These calculated values have been blurred a little, so none is exact

monoclinic ZnGaInO4 (#10), Sn_{Ga}–V_{In} complex, an ordered alloy; approximate hybrid DFT (HSE06) (remark: Sn_Ga–v_In(-2) can rearrange into a lower defect; Sn_Ga–v_In can rearrange into a lower defect); E_b for Sn_{Ga} (q = +1) + V_{In} (q = -3) → (Sn_{Ga}–V_{In}) (q = -2) (positive means attraction): 0.84 eV
alpha-Al2O3 (R-3c), C on Al's site next to N on O's site; approximate hybrid DFT (HSE06); charge-state transition level (3-/2-) referenced to the VBM: 6.87 eV
wurtzite GaN (#186), Li_{Ga}–H_{i} complex; approximate hybrid DFT (HSE06); E_b for neutral defects (positive means attraction): 4.19 eV
monoclinic HfO2 (P21/c), Al on Hf's site next to Mg on Hf's site; approximate hybrid DFT (HSE06) (remark: the host may rearrange around Al_Hf–Mg_Hf(-1)); E_b for Al_{Hf} (q = -1) + Mg_{Hf} (q = 0) → (Al_{Hf}–Mg_{Hf}) (q = -1) (positive means attraction): 1 eV
monoclinic ZrO2 (P21/c), vacancy of Zr next to interstitial H; approximate hybrid DFT (HSE06) (remark: the host may rearrange around v_Zr–H_i(0); the host may rearrange around v_Zr(0); v_Zr can rearrange into a lower defect); E_b for neutral defects (positive means attraction): 4.34 eV
cubic diamond (C), Ge_{C}–C_{i} complex; approximate hybrid DFT (HSE06); E_b for Ge_{C} (q = 0) + C_{i} (q = +1) → (Ge_{C}–C_{i}) (q = +1) (positive means attraction): 1.16 eV
rutile TiO2 (P42/mnm), Ga on Ti's site next to Mg on Ti's site; approximate hybrid DFT (HSE06) (remark: sensitive to the host's soft mode; Ga_Ti–Mg_Ti(0) may not be converged); E_b for Ga_{Ti} (q = 0) + Mg_{Ti} (q = 0) → (Ga_{Ti}–Mg_{Ti}) (q = 0) (positive means attraction): -0.04 eV
4H-SiC, P_{Si}–C_{i} complex; approximate hybrid DFT (HSE06); E_b for P_{Si} (q = +1) + C_{i} (q = -2) → (P_{Si}–C_{i}) (q = -1) (positive means attraction): 2.48 eV
diamond cubic Si (Fd-3m), Zn on Si's site; approximate hybrid DFT (HSE06); charge-state transition level (2-/-) referenced to the VBM: -0.12 eV
α-quartz SiO2, Hf_{Si}–Hf_{Si} complex; approximate hybrid DFT (HSE06); E_b for Hf_{Si} (q = 0) + Hf_{Si} (q = 0) + h⁺ → (Hf_{Si}–Hf_{Si}) (q = +1) (positive means attraction): 0.18 eV
MgO (Fm-3m), Ga migration by the vacancy mechanism, rock-salt, on Mg's site, paired with a vacancy of Mg, charge -1; approximate DFT (r2SCAN); E_mig for 3D diffusion: 2.18 eV